{"formula": "Sr5Ni5P12O44", "sg": "P21/c", "xc": "ML-r2SCAN+U", "net magnetic moment [μB/atom]": 0.081}
{"formula": "rhombohedral Ra2EuBiO6", "sg": "R-3", "xc": "ML-r2SCAN shifted to the HSE06 gap", "refractive index at 589 nm (across c)": 2.12}
{"formula": "monoclinic Mg3Sc8GaTe9", "sg": "Pm", "xc": "ML-DFT-r2SCAN", "permittivity at 633 nm (ε2)": 7.8}
{"formula": "In0.6875Al0.125Ga0.1875P/AlAs0.125P0.875 on GaP(001)", "xc": "ML-HSE06 + spin-orbit coupling", "predicted second layer's gap [eV]": 2.10}
{"formula": "tetragonal La2Zn4GaGe3", "sg": "P-4m2", "xc": "ML-DFT-r2SCAN", "elastic constant (C33) [GPa]": 132}
{"formula": "orthorhombic Tl2ZnS2", "sg": "Ibam", "xc": "ML-r2SCAN+rVV10", "electron density of states mass [m_e]": 0.62}
{"formula": "cubic LaTl", "sg": "Pm-3m", "xc": "ML-DFT-r2SCAN", "wavelength (dip in reflectance) [nm]": 654}
{"formula": "monoclinic MgMnNb4O12", "sg": "C2", "xc": "ML-r2SCAN+U", "bulk over shear modulus": 2.30}
{"formula": "GaAlF6", "sg": "R-3", "case": "O on F's site", "xc": "ML-DFT-HSE06", "remark": "further charges may be stable", "transition level below conduction band (+1/0) [eV]": 7.02}
{"formula": "hexagonal TmAgSn", "sg": "P63mc", "xc": "ML-r2SCAN+rVV10", "Young's modulus [GPa]": 123}
{"formula": "cubic AuGeSi", "sg": "F-43m", "xc": "ML-DFT-r2SCAN", "states at Fermi level [per eV per atom]": 0.385}
{"formula": "orthorhombic KY(BH4)4", "sg": "Ibam", "xc": "ML-r2SCAN shifted to the HSE06 gap", "refractive index at long wavelengths": 1.574}